Machine-learning estimates, not calculations

{"formula": "tetragonal LaCuOS(001) grown on orthorhombic Te2SO7(010)", "xc": "ML-r²SCAN+rVV10", "separation work [J m-2]": 0.3}
{"formula": "orthorhombic NiSi(011) grown on trigonal Hf2N2S(0001)", "xc": "ML-r²SCAN+rVV10", "remark": "this method failed a lab check: work of separation", "separation work [J m-2]": 1.9}
{"formula": "I4/mmm TiGa3(112) on P63/mmc Mo2GaC(0001)", "xc": "ML-r²SCAN+rVV10", "separation work [J m-2]": 4.3}
{"formula": "cubic LaH2(110) grown on orthorhombic La2TiO5(100)", "xc": "ML-r²SCAN+rVV10", "remark": "this method failed a lab check: work of separation", "separation work [J m-2]": 1.7}
{"formula": "hexagonal Ru7B3(0001) grown on orthorhombic La3TaO7(110)", "xc": "ML-r²SCAN+rVV10", "remark": "this method failed a lab check: work of separation", "separation work [J m-2]": 2.2}
{"formula": "cubic Mo3Si(100) grown on rhombohedral BaSnF6(01-12)", "xc": "ML-r²SCAN+rVV10", "remark": "this method failed a lab check: work of separation", "separation work [J m-2]": 0.7}
{"formula": "orthorhombic Hf3AlN(001) grown on tetragonal Zr3GeO8(101)", "xc": "ML-r²SCAN+rVV10", "remark": "this method failed a lab check: work of separation", "separation work [J m-2]": 2.7}
{"formula": "hexagonal NbN(10-11) grown on cubic ScSe(100)", "xc": "ML-r²SCAN+rVV10", "separation work [J m-2]": 2.5}
{"formula": "hexagonal Nb4AlC3(0001) grown on palmierite-type Ba3P2O8(0001)", "xc": "ML-r²SCAN+rVV10", "remark": "this method failed a lab check: work of separation", "separation work [J m-2]": 0.4}
{"formula": "cubic CuI(111)B grown on zinc-blende AlSb(111)A", "xc": "ML-r²SCAN+rVV10", "separation work [J m-2]": 0.9}
{"formula": "fcc Co(111) grown on hexagonal InN(0001)B", "xc": "ML-r²SCAN+rVV10", "remark": "this method failed a lab check: work of separation", "separation work [J m-2]": 3.2}
{"formula": "hexagonal Pd2Ge(10-10) grown on TiSi2(111) (Fddd)", "xc": "ML-r²SCAN+rVV10", "separation work [J m-2]": 2.7}
{"formula": "bcc Nb(110) grown on cubic BaSnO3(110)", "xc": "ML-r²SCAN+rVV10", "remark": "this method failed a lab check: work of separation", "separation work [J m-2]": 3.4}
{"formula": "Fm-3m CaTe(100) on F-43m InAs(110)", "xc": "ML-r²SCAN+rVV10", "separation work [J m-2]": 0.3}
{"formula": "Pnma LaFeO3(100) on Pnma NaMgF3(001)", "xc": "ML-r²SCAN+rVV10", "separation work [J m-2]": 1.9}
{"formula": "cubic SrMg(111) grown on α-V3S(101)", "xc": "ML-r²SCAN+rVV10", "separation work [J m-2]": 2}
{"formula": "hexagonal NbN(10-11) grown on cubic LaPd3(111)", "xc": "ML-r²SCAN+rVV10", "separation work [J m-2]": 2.8}
{"formula": "bcc Cr(100) grown on rock-salt NdSb(100)", "xc": "ML-r²SCAN+rVV10", "separation work [J m-2]": 1.7}
{"formula": "CsCl-type ThTe(110) grown on hexagonal Hf(10-11)", "xc": "ML-r²SCAN+rVV10", "separation work [J m-2]": 2.4}
{"formula": "P63/mmc Ho(0001) on I4/mcm Ni2B(101)", "xc": "ML-r²SCAN+rVV10", "separation work [J m-2]": 4.2}
{"formula": "orthorhombic LaScO3(001) grown on cubic ZnGa2O4(110)", "xc": "ML-r²SCAN+rVV10", "separation work [J m-2]": 2.7}
{"formula": "δ-NbN(100) grown on cubic LuMg(110)", "xc": "ML-r²SCAN+rVV10", "separation work [J m-2]": 2.8}
{"formula": "orthorhombic InS(101) grown on orthorhombic MgB7(001)", "xc": "ML-r²SCAN+rVV10", "separation work [J m-2]": 2.1}
{"formula": "rock-salt LiH(100) grown on cubic MgAl2O4(100)", "xc": "ML-r²SCAN+rVV10", "separation work [J m-2]": 1.2}
{"formula": "cubic Rb2O(111) grown on cubic ZnSe(111)B", "xc": "ML-r²SCAN+rVV10", "separation work [J m-2]": 1.2}
{"formula": "orthorhombic Sr3GeO(100) grown on cubic PbTiO3(110)", "xc": "ML-r²SCAN+rVV10", "separation work [J m-2]": 1.4}
{"formula": "C15 ScNi2(111) grown on tetragonal TaAs(103)", "xc": "ML-r²SCAN+rVV10", "separation work [J m-2]": 3}
{"formula": "α2-Ti3Al(0001) grown on hexagonal Co(0001)", "xc": "ML-r²SCAN+rVV10", "separation work [J m-2]": 4.8}
{"formula": "cubic Fe(111) grown on tetragonal TaAs(001)", "xc": "ML-r²SCAN+rVV10", "separation work [J m-2]": 4.8}
{"formula": "tetragonal Si3Ge(112) [diamond structure (110)] grown on tetragonal InGaP2(112) [zincblende (110)]", "xc": "ML-r²SCAN+rVV10", "separation work [J m-2]": 2.4}
{"formula": "F-43m AgI(110) on I4/mmm Na3PaF8(110)", "xc": "ML-r²SCAN+rVV10", "separation work [J m-2]": 0.2}
{"formula": "tetragonal Hf2Si(001) grown on cubic BaMoO3(100)", "xc": "ML-r²SCAN+rVV10", "separation work [J m-2]": 3.8}